* tetragonal Ba4As2O (001)/monoclinic BiVO4 (11-1) stack: ML-r2SCAN+rVV10 (remark: this method failed a lab check) work of separation W_sep 1.17 J/m^2
* amorphous Ga62Zn38 oxide: ML-r²SCAN (remark: a learned potential made the glass) dielectric constant κ (static) 11.8
* Ta2V2N3 [P3]: ML-r²SCAN modulus of rigidity 173 GPa
* tetragonal intermetallic Y3Ru2 [I4/mmm, no. 139], (103) surface: ML-RPBE adsorption energy of atomic hydrogen at the GGA-RPBE level -0.93 eV
* monoclinic Si2PbO6 [P21/c, no. 14]: ML-r2SCAN+U predicted band-gap energy 2.04 eV
* orthorhombic La3AmO7 (lanthanum americium oxide) [Cmcm, no. 63]: ML-r²SCAN effective mass of electrons 11.6 m_0
* Rh (111)/1L-SnO: ML-r2SCAN+rVV10 unrelaxed work of adhesion 2.33 J/m^2
* triclinic Nb2Se9 (niobium selenide) [P-1, no. 2], N-on-Se substitution: ML-r2SCAN+rVV10 with HSE06 band edges (remark: further charges may be stable) (0/-1) charge transition level above the VBM 0.99 eV
* rhombohedral Hf4GeC2Bi2 [R3m, no. 160]: ML-r²SCAN predicted band-gap energy 0.00 eV
* HfO2/Ga3Ru interface: ML-r²SCAN (remark: a learned potential made the glass) unrelaxed W_sep 0.92 J/m^2
* tetragonal WCuP2 (tungsten copper phosphide) [P42/nnm, no. 134]: ML-r²SCAN predicted band-gap energy 0.00 eV
* KRbGdVO5 [P4/nmm], at 300 K: ML-r²SCAN lattice thermal conductivity κl in the absence of isotopic disorder 1.79 W m-1 K-1
* BL ScI3: ML-r2SCAN+rVV10 (remark: this method failed a lab check) ideal work of separation 0.188 J/m^2
* orthorhombic YF3 (101)/zinc-blende AlSb (110) stack: ML-r2SCAN+rVV10 with HSE06 band edges hole barrier from the film into the substrate -6.79 eV
* Al0.8125Ga0.1875P/In0.75Ga0.25P heterostructure on a (001) AlAs substrate: ML-HSE06 with spin–orbit coupling (remark: this method failed a lab check) hole barrier from the first layer into the second layer -0.36 eV
* amorphous 29.8Ta2O5·58.2WO3·12.1Nb2O5: ML-r²SCAN (remark: a learned potential made the glass) dielectric constant κ (static) 15.4
* tetragonal CuAl2 (101)/4H SiC (10-10) stack: ML-r2SCAN+rVV10 (remark: this method failed a lab check) work of separation W_sep 2.94 J/m^2
* amorphous Co73Ni19Hf8: ML-r²SCAN (remark: a learned potential made the glass) density ρ 9.78 g cm⁻³
* rhombohedral Zn3BeS4 (zinc beryllium sulfide) [R3m, no. 160]: ML-r2SCANh static dielectric constant κ 8.1
* orthorhombic Ba5Se4S [Immm, no. 71], (105) surface, from the bulk band edges: ML-HSE06 IP 4.93 eV
* InAs0.375P0.625/In0.1875Al0.8125As0.4375Sb0.5625 on InAs(001): ML-HSE06 with spin–orbit coupling (remark: this method failed a lab check) hole barrier from the first layer into the second layer -0.23 eV
* amorphous Ge32Si20As33S15: an ML model of a learned potential density ρ 4.04 g cm⁻³
* BiPO4 [P21/m], (001) surface: ML-r2SCAN+rVV10 IP 6.35 eV
* amorphous 81HfO2·11.9Al2O3·7.1Sc2O3: ML-r2SCAN with HSE06's shift (remark: a learned potential made the glass; this method failed a lab check) predicted band gap energy by the Tauc method 5.56 eV
* BL K2Sn(OH)6: ML-r2SCAN+rVV10 (remark: this method failed a lab check) ideal work of separation 0.424 J/m^2
* tetragonal intermetallic Mn2Pb5 [P4/mbm, no. 127]: ML-GGA-PBEsol intrinsic resistivity at 300 K 76 μΩ-cm
* tetragonal SrMn2As2 (strontium manganese arsenide) [I4/mmm, no. 139]: ML-r2SCAN and HSE06 static dielectric constant κ 21.8
* CsBiWO6 [Imma], (101) surface, from the bulk band edges: ML-r2SCAN+U IP 5.73 eV
* orthorhombic GaVF3 (gallium vanadium fluoride) [Imma, no. 74], Ga/V site exchange, charge: 0: ML-r2SCAN+U site-exchange energy for two neighboring atoms 1.31 eV
* monolayer InSe on NbN(100): ML-r2SCAN+rVV10 with HSE06 band edges (remark: this method failed a lab check) n-type Schottky barrier height 0.27 eV
* hexagonal Ti3NiIr2Sb3 (titanium nickel iridium antimonide) [P-62m, no. 189]: ML-r²SCAN B0 160 GPa
* amorphous SiO2/HfO2 gate stack with 50% In–50% Th oxide dipole layer: ML-r²SCAN (remark: a learned potential made the glass; this method failed a lab check; the HfO2 is largely crystalline) threshold-voltage change (ΔVTH) -0.214 V